Estimates from a network trained on simulations for known or invented materials.

6H-WCr2Ba3O9 (No. 194) by ML-r²SCAN+U => phonon free energy at 200 K 49 meV per atom
Ag2HfO3 (Cmce) by ML-r2SCAN => phonon free energy at 200 K 25 meV per atom
InHgAg2S4 (No. 82) by ML-r2SCAN => phonon free energy at 200 K -6 meV per atom
NaYSr2Se4 (No. 10) by ML-r²SCAN+rVV10 => phonon free energy at 200 K -5 meV per atom
Ba3TbInGeS7 (Cm) by ML-r²SCAN+rVV10 => phonon free energy at 200 K 2 meV per atom
Bi2EuO4Cl (No. 123) by ML-r2SCAN => phonon free energy at 200 K 28 meV per atom
Ga3In2F15 (No. 90) by ML-r2SCAN => phonon free energy at 200 K 42 meV per atom
Y2MnCuAs2O2 (P-4m2) by ML-r2SCAN => phonon free energy at 200 K 21 meV per atom
Am2Sr3SiO9 (No. 164) by ML-r2SCAN => phonon free energy at 200 K 41 meV per atom
SrGe3 (No. 63) by ML-r2SCAN => phonon free energy at 200 K -9 meV per atom
Mg14Y14Si3O40 (No. 71) by ML-r²SCAN+U => phonon free energy at 200 K 61 meV per atom
MoNiO4 (No. 15) by ML-r²SCAN+rVV10 => phonon free energy at 200 K 63 meV per atom
Au4Ag5Mg (No. 2) by ML-r2SCAN => phonon free energy at 200 K -18 meV per atom
Cu2MnSnS4 (Pmn21) by ML-r2SCAN => phonon free energy at 200 K 13 meV per atom
SnPdTh (No. 216) by ML-r2SCAN => phonon free energy at 200 K -14 meV per atom
MgCsCl3 (No. 194) by ML-r²SCAN+rVV10 => phonon free energy at 200 K -1 meV per atom